Estimates for ideal, clean interfaces

Compound	Method	Remark	Ideal work of separation (W_sep) [J/m^2]
I4/m Ba2CaWO6(001) on P63/mmc MoTe2(0001)	ML-estimated r2SCAN+rVV10	-	0.4
YPt3(111)/Pt3Ge(101) interface	ML-estimated r2SCAN+rVV10	-	3.41
IrO2(100)/BaAu2O4(112) interface	ML-estimated r2SCAN+rVV10	this method failed a lab check: work of separation	1.93
Ta3S2(010)/ScGe2(021) interface	ML-estimated r2SCAN+rVV10	-	0.63